Surrogate-model predictions

formula & functional & remark & result \\
\hline
LaBi(100) grown on Nb₂AlC(101̄0) & ML-predicted r²SCAN+rVV10 & - & ideal work of separation (W_sep) 1.4 J/m² \\
SrHg(110) grown on BaSiF₆(112̄0) & ML-predicted r²SCAN+rVV10 & this method failed a lab check: work of separation & ideal work of separation (W_sep) 0.6 J/m² \\
BaTe₃(001) grown on polar orthorhombic ZrO₂(100) & ML-predicted r²SCAN+rVV10 & - & ideal work of separation (W_sep) 0.5 J/m² \\
PtCoO₂(0001) grown on ThSe₂(001) & ML-predicted r²SCAN+rVV10 & this method failed a lab check: work of separation & ideal work of separation (W_sep) 3.4 J/m² \\
SiTe₂(101̄0) grown on BaAg₅(101̄0) & ML-predicted r²SCAN+rVV10 & - & ideal work of separation (W_sep) 1.3 J/m² \\
Fm-3m Rh(111) on Fm-3m KH(100) & ML-predicted r²SCAN+rVV10 & this method failed a lab check: work of separation & ideal work of separation (W_sep) 1.3 J/m² \\
Mg(101̄0) grown on t-ZrO₂(001) & ML-predicted r²SCAN+rVV10 & this method failed a lab check: work of separation & ideal work of separation (W_sep) 1.1 J/m² \\
AlTaO₄(010) grown on OsSi(110) & ML-predicted r²SCAN+rVV10 & - & ideal work of separation (W_sep) 1.5 J/m² \\
Ba(110) on YF3(111) (β-YF3 structure) & ML-predicted r²SCAN+rVV10 & this method failed a lab check: a work of adhesion's change between two substrates & separation work 0.7 J/m² \\
RuSi(110)/Pt(001) interface & ML-predicted r²SCAN+rVV10 & this method has passed no lab check, and failed one on pairs that react & separation work 4.2 J/m² \\
SnS₂(0001) grown on InGaO₃(0001) & ML-predicted r²SCAN+rVV10 & - & ideal work of separation (W_sep) 0.2 J/m² \\
Im-3m Nb(110) on Fm-3m Li2O(111) & ML-predicted r²SCAN+rVV10 & this method failed a lab check: work of separation & ideal work of separation (W_sep) 0.6 J/m² \\
TiGa₃(001) grown on RuAl(111) & ML-predicted r²SCAN+rVV10 & - & ideal work of separation (W_sep) 4.7 J/m² \\
F-43m NbRuSb(100) on I-42m Cu2CdSnTe4(001) & ML-predicted r²SCAN+rVV10 & - & ideal work of separation (W_sep) 2.1 J/m² \\
cubic La(110) grown on PrHg(111) & ML-predicted r²SCAN+rVV10 & - & ideal work of separation (W_sep) 1.9 J/m² \\
Re(101̄0) grown on TiN(100) & ML-predicted r²SCAN+rVV10 & - & ideal work of separation (W_sep) 2.6 J/m² \\